Predictions of a model fitted to DFT for possibly hypothetical materials:

Task: estimate the ML-r2SCAN+rVV10 result for the (100) surface plane of LaCo2As3 (Pbcm, No. 57).
Answer: γ_surf 1.22 J m⁻²

Task: estimate the ML-DFT (r2SCAN) result for the (201) surface plane of TiAsO4 (C2/m, No. 12).
Answer: γ_surf 0.47 J m⁻²

Q: What does ML-r2SCAN+rVV10 give for the (130) surface plane of KSn2I4Br (Cmcm, No. 63)?
A: The γ_surf is 0.16 J m⁻².

Task: estimate the ML-r2SCAN+rVV10 result for the (010) surface plane of thorium disulfide (Pnma, No. 62).
Answer: γ_surf 0.83 J m⁻²

Task: estimate the ML-r2SCAN+rVV10 result for the (111) surface plane of n = 3 Ruddlesden-Popper Ca4Ti3O10.
Answer: γ_surf 1.38 J m⁻²

Q: What does ML-DFT (r2SCAN) give for the (311) surface plane of Zr6Co7P16 (Fm-3m, No. 225)?
A: The γ_surf is 1.59 J m⁻².

Q: What does ML-r2SCAN+rVV10 give for the (10-10) surface plane of Cu2Bi3 (P63/mmc, No. 194)?
A: The γ_surf is 0.55 J m⁻².

Task: estimate the ML-r2SCAN+rVV10 result for the (011) surface plane of calcium magnesium oxide (P21/c, No. 14).
Answer: γ_surf 1.29 J m⁻²

Task: estimate the ML-DFT (r2SCAN) result for the (011) surface plane of TaNb12Ga3 (Pmmm, No. 47).
Answer: γ_surf 2.31 J m⁻²

Task: estimate the ML-DFT (r2SCAN) result for the (112) surface of LaFe2PSn (Cmcm).
Answer: γ_surf 1.01 J m⁻²

Q: What does ML-r2SCAN+rVV10 give for the (001) surface plane of In2TeSe4 (I4/m, No. 87)?
A: The γ_surf is 0.40 J m⁻².

Q: What does ML-r2SCAN+rVV10 give for the (51-2) surface plane of AgZnGaPo3 (Cm, No. 8)?
A: The γ_surf is 0.36 J m⁻².